Machine-learning estimates, not calculations

At the ML-HSE06 level, Se_i diffusion in fluorite-type CaF2 (Fm-3m) (-2 charge state) shows a migration barrier of 1.03 eV.
At the ML-estimated HSE06 level, Mg on Al's site next to interstitial Co in α-Al2O3 (R-3c) shows a binding energy E_b for (Mg_Al-Co_i)²⁺ formed from Mg_Al⁻ + Co_i³⁺ (energy cost of separating the pair) of 1.7 eV.
At the ML-estimated HSE06 level, a C–Bi defect pair (C_i–Bi_C) in 4H-SiC (P63mc) (remark: shallow levels aren't counted) shows a (+/0) defect level above the top of the valence band of 1.94 eV.
According to ML-estimated HSE06, a Sb–P defect pair (Sb_Ge–P_Ge) in rutile GeO2 (remark: shallow levels aren't counted) has a (2+/0) defect level above the top of the valence band of 3.18 eV.